# Approximate values from a learned model for known or invented materials

formula & symmetry & functional & C66 [GPa] \\
\hline
Ni3Mo4O15 & Cc, #9 & ML-r2SCAN+U & 38.9 \\
Hf2SnAs3 & P-4m2, #115 & ML-DFT-r2SCAN & 93.8 \\
NdTa3O9 & P21/m, #11 & ML-DFT-r2SCAN & 81.0 \\
Dy2Te2O7 & P-1 & ML-r2SCAN+U & 38.5 \\
Sc4NPAs2 & P2/m & ML-DFT-r2SCAN & 72.1 \\
Pt4Au3Zr & I4/mmm, #139 & ML-DFT-r2SCAN & 75.1 \\
Co5Pt4Se & Immm, #71 & ML-DFT-r2SCAN & 72.4 \\
Bi2Y2As2O & I4/mmm & ML-DFT-r2SCAN & 61.8 \\
Na3Fe2(TaO4)3 & I4cm, #108 & ML-r2SCAN+U & 68.0 \\
CaLa2Y & P4/mmm, #123 & ML-DFT-r2SCAN & 12.7 \\
BaNi4 & I4/m, #87 & ML-DFT-r2SCAN & 34.7 \\
Sr2PdGeC & P4/mmm, #123 & ML-DFT-r2SCAN & 14.3 \\
Sc2RhGa8 & P4/mmm, #123 & ML-DFT-r2SCAN & 34.8 \\
SrRhAlSi2 & I-4m2 & ML-DFT-r2SCAN & 55.5 \\
Dy2Co2In2N & C2/c, #15 & ML-DFT-r2SCAN & 44.6 \\
Ca5Ga3Co4Pd & P42/nmc, #137 & ML-DFT-r2SCAN & 37.4 \\
Sc4InSbTe2 & P2/m, #10 & ML-r2SCAN+rVV10 & 38.0 \\
Ti5V & Amm2, #38 & ML-DFT-r2SCAN & 41.3 \\
TiNi8 & I4/mmm, #139 & ML-DFT-r2SCAN & 56.0 \\
Ba3Sc3Al2Pd9Rh3 & Cmmm & ML-DFT-r2SCAN & 31.9 \\
Na3MgAs & P4/nmm, #129 & ML-DFT-r2SCAN & 11.0 \\
Sr4CoNbO8 & Cmmm & ML-r2SCAN+U & 75.5 \\
Ba5Gd8Mn4O21 & I4/m, #87 & ML-r2SCAN+U & 50.1 \\
Ga4Ni6GeSb3Ru2 & I4/mcm & ML-DFT-r2SCAN & 64.9 \\